# Values estimated by a neural network for real and hypothetical materials (not simulated directly)

[ML-DFT (r2SCAN)] zinc manganese zirconium sulfide (ZnMnZrS4) in Imma, neutral missing Zr atom, Zr-rich: formation energy = 6.69 eV
[ML-DFT (r2SCAN)] Ti2(CN2)N2 in P-3m1, neutral N vacancy, N-rich: formation energy = 1.82 eV
[ML-DFT (r2SCAN)] Ag2Zn2Mo3O12 in P1, neutral O vacancy, O-rich: formation energy = 3.68 eV
[ML-hybrid DFT (HSE06)] C20H16Cl2O4S2 in P-1, neutral missing O atom, O-rich: formation energy = 2.35 eV
[ML-DFT (r2SCAN)] Hf3ScIr4 in P-3, neutral Ir vacancy, Ir-rich: formation energy = 1.77 eV
[ML-DFT (r2SCAN)] erbium tantalum nitride (ErTaN2) in P6_3/mmc, neutral missing N atom, N-rich: formation energy = 4.61 eV
[ML-DFT (r2SCAN)] Mg2Ti3Si in R-3m, neutral Ti vacancy, Ti-rich: formation energy = 2.03 eV
[ML-DFT (r2SCAN)] LaAs5O14 in P2_1/c, neutral missing O atom, O-rich: formation energy = 1.99 eV
[ML-DFT (r2SCAN)] C21H13N3O2 in P-1, neutral missing O atom, O-rich: formation energy = 2.83 eV
[ML-DFT (r2SCAN)] La4N2Se3 in Pnnm, neutral missing La atom, La-rich: formation energy = 7.09 eV
[ML-hybrid DFT (HSE06)] chromium silver bismuth oxide (Cr2AgBiO8) in R-3m, neutral missing O atom, O-rich: formation energy = 2.93 eV
[ML-DFT (r2SCAN)] cubic pyrochlore terbium digermanate, neutral missing Tb atom, Tb-rich: formation energy = 14.20 eV
[ML-DFT (r2SCAN)] ThS2 (thorium disulphide) in Pnma, neutral missing S atom, S-rich: formation energy = 3.05 eV
[ML-DFT (r2SCAN)] GaYGe2O7 in Imma, neutral missing O atom, O-rich: formation energy = 4.82 eV
[ML-DFT (r2SCAN)] lithium europium indium nitride (LiEu4In3N6) in Im-3m, neutral missing Eu atom, Eu-rich: formation energy = 3.39 eV
[ML-DFT (r2SCAN)] lanthanum yttrium tin oxide (La3YSn4O14) in R-3m, neutral missing O atom, O-rich: formation energy = 4.71 eV
[ML-DFT (r2SCAN)] Sr5In2Ga intermetallic in Pbam, neutral missing Sr atom, Sr-rich: formation energy = 1.41 eV
[ML-DFT (r2SCAN)] Sr5Mg6Ti4Pt5 intermetallic in C2/m, neutral missing Sr atom, Sr-rich: formation energy = 1.76 eV
[ML-DFT (r2SCAN)] SrAg11 intermetallic in I4_1/amd, neutral missing Ag atom, Ag-rich: formation energy = 0.65 eV
[ML-r²SCAN+U] SrMgFe3Mo4P3O25 in P2_1/c, neutral missing P atom, P-rich: formation energy = 8.18 eV
[ML-DFT (r2SCAN)] Al9GaB2As12 in P-1, neutral Ga vacancy, Ga-rich: formation energy = 3.76 eV
[ML-DFT (r2SCAN)] lanthanum tin nitride (LaSn6N9) in Cmcm, neutral missing N atom, N-rich: formation energy = 0.80 eV
[ML-DFT (r2SCAN)] ScNiRuIn in Pmmm, neutral In vacancy, In-rich: formation energy = 2.53 eV
[ML-DFT (r2SCAN)] potassium gadolinium selenide (KGdSe2) in R-3m, neutral missing Se atom, Se-rich: formation energy = 4.98 eV